Learned estimates of DFT results for known or invented materials:

With ML-r2SCAN, we obtain for a (0 1 1)-oriented Fe<sub>5</sub>IrPt<sub>4</sub> surface (Pmmm, No. 47) a surface energy σ of 2.19 J/m².

Calculations on a (-1 1 1)-oriented N<sub>3</sub>Ti<sub>3</sub>Zr surface (P1, No. 1) with ML-r2SCAN yield a surface energy σ of 1.75 J/m².

With ML-r²SCAN+rVV10, we obtain for a (01-11)-oriented MgSb<sub>2</sub>SeSnZn surface (P3m1, No. 156) a surface energy σ of 0.53 J/m².

With ML-r2SCAN, we obtain for the ZrMn₃C(110) surface (P4/mmm, No. 123) a surface energy σ of 1.82 J/m².

With ML-r2SCAN, we obtain for a (0 0 1)-oriented O<sub>2</sub>Si surface (P-1, No. 2) a surface energy σ of 1.38 J/m².

With ML-r2SCAN, we obtain for a (1 1 0)-oriented CoCrGe<sub>2</sub>Y surface (P4/nmm, No. 129) a surface energy σ of 1.55 J/m².

With ML-r2SCAN, we obtain for the (102) surface of Fe5IrGa2 (P-4m2) a surface energy σ of 2.01 J/m².

Calculations on the (103) surface of FeCuGe2Te4 (I-42m) with ML-r²SCAN+rVV10 yield a surface energy σ of 0.43 J/m².

Calculations on a (2 0 -1)-oriented Al<sub>3</sub>Ca<sub>2</sub>Mn surface (C2, No. 5) with ML-r2SCAN yield a surface energy σ of 1.01 J/m².

With ML-r2SCAN, we obtain for a (1 1 -1)-oriented O<sub>3</sub>Rb<sub>2</sub>Si surface (Cc, No. 9) a surface energy σ of 0.37 J/m².

Calculations on a (20-21)-oriented LiMgPt<sub>2</sub>Ti<sub>2</sub> surface (P-3m1, No. 164) with ML-r2SCAN yield a surface energy σ of 1.52 J/m².

Calculations on a (1 0 1)-oriented GaGe<sub>5</sub>Pd<sub>4</sub> surface (P4/mmm, No. 123) with ML-r2SCAN yield a surface energy σ of 0.70 J/m².

With ML-r2SCAN, we obtain for a (2 1 0)-oriented ordered Mg<sub>1.4</sub>Cd<sub>0.6</sub>Al<sub>2</sub>Pd surface (P-1, No. 2) a surface energy σ of 1.02 J/m².

With ML-r2SCAN, we obtain for the (001) surface of Sr2AgIn7 (P-4m2) a surface energy σ of 0.69 J/m².

With ML-r²SCAN+rVV10, we obtain for a (1 0 1)-oriented AuFe<sub>2</sub>InTe<sub>4</sub> surface (I-42m, No. 121) a surface energy σ of 0.40 J/m².

Calculations on a (1 1 2)-oriented CuLaSn<sub>3</sub> surface (I4mm, No. 107) with ML-r2SCAN yield a surface energy σ of 0.52 J/m².

Calculations on the (40-1) surface of La4YTi4N10 (C2/m) with ML-r2SCAN yield a surface energy σ of 1.25 J/m².

With ML-r²SCAN+rVV10, we obtain for a (1 1 0)-oriented AsGa<sub>3</sub>Si<sub>2</sub>Ta<sub>3</sub> surface (C2, No. 5) a surface energy σ of 2.05 J/m².

Calculations on a (0 0 1)-oriented Ba<sub>6</sub>In<sub>3</sub>Mg surface (P2<sub>1</sub>/m, No. 11) with ML-r2SCAN yield a surface energy σ of 0.44 J/m².

Calculations on the (110) surface of Rb4ThMo4O16 (C2/c) with ML-r2SCAN yield a surface energy σ of 0.31 J/m².

Calculations on the (111) surface of Ga3CrO7 (P-1) with ML-r2SCAN yield a surface energy σ of 0.74 J/m².

Calculations on a (1 0 1)-oriented BaGe<sub>2</sub>Pd<sub>2</sub> surface (I4/mmm, No. 139) with ML-r2SCAN yield a surface energy σ of 0.83 J/m².

Calculations on a (0 0 1)-oriented Bi<sub>4</sub>Ni<sub>3</sub>RuZn<sub>4</sub> surface (P2<sub>1</sub>/m, No. 11) with ML-r2SCAN yield a surface energy σ of 0.55 J/m².

With ML-r²SCAN+rVV10, we obtain for a (1 1 1)-oriented Be<sub>3</sub>Nb<sub>3</sub>Po<sub>3</sub>Ru surface (P4<sub>2</sub>/mnm, No. 136) a surface energy σ of 0.66 J/m².